Estimated by a model fitted to DFT

{"formula": "P21/c NdSe2(100) on Pmn21 Cu2HgSiS4(010)", "xc": "ML-r2SCAN+rVV10", "interface separation energy [J/m²]": 0.4}
{"formula": "Pm-3m ScRh3(110) on I4/mcm Cr5B3(101)", "xc": "ML-r2SCAN+rVV10", "interface separation energy [J/m²]": 5.5}
{"formula": "Be(0001) coating on Nb2C(0001)", "xc": "ML-r2SCAN+rVV10", "remark": "this method has passed no lab check, and failed one on pairs that react", "work of interfacial separation per unit area [J/m²]": 4.5}
{"formula": "RbSmO2(10-11) [R-3m] with an YSi(010) [Cmcm] overlayer", "xc": "ML-r2SCAN+rVV10", "remark": "this method failed a lab check: work of separation", "interface separation energy [J/m²]": 0.8}
{"formula": "Pm-3m ZrRh3(100) on P4/mbm KAlF4(001)", "xc": "ML-r2SCAN+rVV10", "remark": "this method failed a lab check: work of separation", "interface separation energy [J/m²]": 0.2}
{"formula": "TiAl3(101) [I4/mmm] with a Ga(001) [Cmce] overlayer", "xc": "ML-r2SCAN+rVV10", "interface separation energy [J/m²]": 2.6}
{"formula": "Sr3P2O8(01-12) [R-3m] with a FeAs2(010) [Pnnm] overlayer", "xc": "ML-r2SCAN+rVV10", "interface separation energy [J/m²]": 0.5}
{"formula": "KSmS2(10-14) [R-3m] with a KPrS2(10-14) [R-3m] overlayer", "xc": "ML-r2SCAN+rVV10", "interface separation energy [J/m²]": 1}
{"formula": "P42/mnm CrO2(110) on P42/mnm TiO2(100)", "xc": "ML-r2SCAN+rVV10", "remark": "this method failed a lab check: work of separation", "interface separation energy [J/m²]": 0.7}
{"formula": "CoSi(100) [P213] with an Ag2F(01-11) [P-3m1] overlayer", "xc": "ML-r2SCAN+rVV10", "interface separation energy [J/m²]": 2}
{"formula": "PbBr2(001) [Pnma] with a NaYS2(0001) [R-3m] overlayer", "xc": "ML-r2SCAN+rVV10", "interface separation energy [J/m²]": 0.3}
{"formula": "V(110) coating on Ta-terminated tungsten carbide-type TaN(0001)", "xc": "ML-r2SCAN+rVV10", "remark": "this method has passed no lab check, and failed one on pairs that react", "work of interfacial separation per unit area [J/m²]": 5.7}
{"formula": "F-43m ZnS(100) on F-43m GaP(100)", "xc": "ML-r2SCAN+rVV10", "interface separation energy [J/m²]": 2.5}
{"formula": "SmSF(001) [P4/nmm] with a La3TaO7(100) [Cmcm] overlayer", "xc": "ML-r2SCAN+rVV10", "interface separation energy [J/m²]": 0.7}
{"formula": "Pa-3 RuTe2(111) on R-3m TlBiTe2(0001)", "xc": "ML-r2SCAN+rVV10", "interface separation energy [J/m²]": 0.7}
{"formula": "B6O(01-12) [R-3m] with a SrO(100) [Fm-3m] overlayer", "xc": "ML-r2SCAN+rVV10", "interface separation energy [J/m²]": 1.6}
{"formula": "Sr4As2O(001) [I4/mmm] with a Gd2BiO2(001) [I4/mmm] overlayer", "xc": "ML-r2SCAN+rVV10", "remark": "this method failed a lab check: work of separation", "interface separation energy [J/m²]": 1.2}
{"formula": "K2Se(111) [Fm-3m] with a Re(0001) [P63/mmc] overlayer", "xc": "ML-r2SCAN+rVV10", "remark": "this method failed a lab check: work of separation", "interface separation energy [J/m²]": 0.6}
{"formula": "Se(10-10) [P3121] with a LiI(111) [Fm-3m] overlayer", "xc": "ML-r2SCAN+rVV10", "interface separation energy [J/m²]": 0.3}
{"formula": "Fd-3m TiW(100) [bcc (100)] on Pnma HfSi(210)", "xc": "ML-r2SCAN+rVV10", "interface separation energy [J/m²]": 3.3}
{"formula": "P42/mnm CrO2(110) on P63/mcm Y5Si3(10-10)", "xc": "ML-r2SCAN+rVV10", "interface separation energy [J/m²]": 4}
{"formula": "RuSb2(110) [Pnnm] with a PdSb2(110) [Pa-3] overlayer", "xc": "ML-r2SCAN+rVV10", "remark": "this method failed a lab check: work of separation", "interface separation energy [J/m²]": 1.8}
{"formula": "Ba2HfS4(001) [I4/mmm] with a MgCu2(100) [Fd-3m] overlayer", "xc": "ML-r2SCAN+rVV10", "remark": "this method failed a lab check: work of separation", "interface separation energy [J/m²]": 1.3}
{"formula": "NiSi3P4(100) [I-42m] with a BiGaO3(001) [Pcca] overlayer", "xc": "ML-r2SCAN+rVV10", "interface separation energy [J/m²]": 1.1}